Compound; Space group; Case; Method; Remark; Result
tetragonal Y₃Sb₁₂RuW₃; P4mm; (001)-oriented surface; ML-LDA; -; surface energy 0.9 J/m²
orthorhombic ZnHf₂O₅; Cmc2₁; point defect Hfᵢ; ML-HSE06; further charges may be stable; transition level above valence band (0/-1) 5.0 eV
tetragonal LuVS₄; I4₁/a; lutetium vacancy hopping, ion charge: 3, path: the easiest; ML-HSE06 on a learned potential's paths; -; migration barrier 1.7 eV
tetragonal Sc₂AlAs₃O₁₂; I4̄; -; ML-r2SCAN; -; mean linear thermal expansion at 300 K 5 ppm/K